Machine-learning estimates, not calculations

{"compound": "hexagonal MoP(101̄1)/hexagonal HfB₂(0001)", "method": "ML-predicted r²SCAN+rVV10", "interface separation energy [J/m²]": 5.03}
{"compound": "Pm-3n Nb3Au(100) on I4/mcm Fe2B(001)", "method": "ML-predicted r²SCAN+rVV10", "interface separation energy [J/m²]": 4.62}